Surrogate-model predictions

## RuAl(110) on ZnWO4(010) (wolframite structure)
ML-estimated r2SCAN+rVV10 results
remark: this method failed a lab check: a work of adhesion's change between two substrates
reversible work per unit area to separate the interface into two free surfaces: 1.19 J/m2

## iron (110)/ceria (111) (fluorite structure) interface
ML-estimated r2SCAN+rVV10 results
remark: this method failed a lab check: a work of adhesion's change between two substrates
reversible work per unit area to separate the interface into two free surfaces: 2.25 J/m2

## Ni(111) on TaN-ended Ta2N(11−21) (ε-Fe2N structure)
ML-estimated r2SCAN+rVV10 results
remark: this method has passed no lab check, and failed one on pairs that react
reversible work per unit area to separate the interface into two free surfaces: 4.48 J/m2

## tetragonal Hf₃Ge₂ (110) with a cubic dysprosium dihydride (110) overlayer
ML-estimated r2SCAN+rVV10 results
work per unit area to separate the interface into two free surfaces: 2.52 J/m2

## ε-GaSe (0001) with a B2 HoRh (110) overlayer
ML-estimated r2SCAN+rVV10 results
remark: this method failed a lab check: work of separation
work per unit area to separate the interface into two free surfaces: 1.09 J/m2

## kagome CoSn (10-10) with a fcc silver (100) overlayer
ML-estimated r2SCAN+rVV10 results
work per unit area to separate the interface into two free surfaces: 2.1 J/m2

## cubic gallium nitride (110) with a cubic strontium titanate (110) overlayer
ML-estimated r2SCAN+rVV10 results
work per unit area to separate the interface into two free surfaces: 1.67 J/m2

## strontium (001)/CoO-ended PtCoO₂ (01−11) (delafossite structure) interface
ML-estimated r2SCAN+rVV10 results
remark: this method has passed no lab check, and failed one on pairs that react
reversible work per unit area to separate the interface into two free surfaces: 2.49 J/m2

## orthorhombic dicalcium germanide (001) with a rhombohedral strontium nitride iodide (11-20) overlayer
ML-estimated r2SCAN+rVV10 results
work per unit area to separate the interface into two free surfaces: 0.82 J/m2

## I41/amd Mo2N(001) on Imm2 SrSi6N8(110)
ML-estimated r2SCAN+rVV10 results
remark: this method failed a lab check: work of separation
work per unit area to separate the interface into two free surfaces: 2.88 J/m2

## Ce(111) on Al-ended Nb2AlC(0001) (211 MAX structure)
ML-estimated r2SCAN+rVV10 results
remark: this method has passed no lab check, and failed one on pairs that react
reversible work per unit area to separate the interface into two free surfaces: 2.79 J/m2

## Pnma Pt3Ge2(100) on I4/mcm Ta5Si3(110)
ML-estimated r2SCAN+rVV10 results
work per unit area to separate the interface into two free surfaces: 4.42 J/m2

## tetragonal cadmium tin arsenide (100) with a tetragonal AgLaOS (102) overlayer
ML-estimated r2SCAN+rVV10 results
work per unit area to separate the interface into two free surfaces: 0.59 J/m2

## hexagonal indium nitride (0001)B with a rock-salt protactinium nitride (111) overlayer
ML-estimated r2SCAN+rVV10 results
remark: this method failed a lab check: work of separation
work per unit area to separate the interface into two free surfaces: 6.57 J/m2

## trigonal thulium oxysulfide (0001) with a fcc gold (111) overlayer
ML-estimated r2SCAN+rVV10 results
remark: this method failed a lab check: work of separation
work per unit area to separate the interface into two free surfaces: 0.77 J/m2

## Fm-3m PmPo(100) on Pm-3m YbIn(111)
ML-estimated r2SCAN+rVV10 results
work per unit area to separate the interface into two free surfaces: 1.34 J/m2

## cubic SiGe (110) with a cubic SiC₂N₄ (110) overlayer
ML-estimated r2SCAN+rVV10 results
work per unit area to separate the interface into two free surfaces: 0.88 J/m2

## Fm-3m MgO(100) on Fm-3m PbSe(110)
ML-estimated r2SCAN+rVV10 results
work per unit area to separate the interface into two free surfaces: 0.48 J/m2

## cubic dysprosium dihydride (110) with a cubic PdCu₃ (110) overlayer
ML-estimated r2SCAN+rVV10 results
work per unit area to separate the interface into two free surfaces: 2.8 J/m2

## L12 ThRh₃ (111) with a CsCl-type SmRh (111) overlayer
ML-estimated r2SCAN+rVV10 results
work per unit area to separate the interface into two free surfaces: 3.48 J/m2

## Pnnm NiSb2(010) on Fm-3m LiBr(100)
ML-estimated r2SCAN+rVV10 results
remark: this method failed a lab check: work of separation
work per unit area to separate the interface into two free surfaces: 0.22 J/m2

## cubic YZn (111) with a monoclinic tantalum diarsenide (10-1) overlayer
ML-estimated r2SCAN+rVV10 results
work per unit area to separate the interface into two free surfaces: 2.71 J/m2

## P4/mmm FePt(100) on P63/mcm Zr5Al3C(10-11)
ML-estimated r2SCAN+rVV10 results
work per unit area to separate the interface into two free surfaces: 4.09 J/m2

## rhombohedral yttrium oxyfluoride (01-12) with an orthorhombic LiC (101) overlayer
ML-estimated r2SCAN+rVV10 results
work per unit area to separate the interface into two free surfaces: 0.66 J/m2

## tetragonal barium peroxide (001) with a tetragonal iron platinum (101) overlayer
ML-estimated r2SCAN+rVV10 results
remark: this method failed a lab check: work of separation
work per unit area to separate the interface into two free surfaces: 0.59 J/m2

## R-3m Pt2Te3(0001) on Cmcm Zr3AlN(010)
ML-estimated r2SCAN+rVV10 results
work per unit area to separate the interface into two free surfaces: 2.38 J/m2

## CuZn (110)/Al₂SiO₅ (001) (andalusite structure) interface
ML-estimated r2SCAN+rVV10 results
remark: this method failed a lab check: a work of adhesion's change between two substrates
reversible work per unit area to separate the interface into two free surfaces: 0.76 J/m2

## foordite tin niobate (001) with a rhombohedral LiPb (11-20) overlayer
ML-estimated r2SCAN+rVV10 results
remark: this method failed a lab check: work of separation
work per unit area to separate the interface into two free surfaces: 1.01 J/m2

## cubic MgSe₂ (110) with a β-Mo₂N (101) overlayer
ML-estimated r2SCAN+rVV10 results
remark: this method failed a lab check: work of separation
work per unit area to separate the interface into two free surfaces: 3 J/m2

## rhombohedral barium titanate (11-20) with a cubic indium phosphide (110) overlayer
ML-estimated r2SCAN+rVV10 results
work per unit area to separate the interface into two free surfaces: 1.13 J/m2

## cubic cesium tellurium bromide (100) with a cubic Mo₃Ge (100) overlayer
ML-estimated r2SCAN+rVV10 results
remark: this method failed a lab check: work of separation
work per unit area to separate the interface into two free surfaces: 0.52 J/m2

## β′-TaRu (101) with a cubic TiW (111) [bcc (111)] overlayer
ML-estimated r2SCAN+rVV10 results
work per unit area to separate the interface into two free surfaces: 4.35 J/m2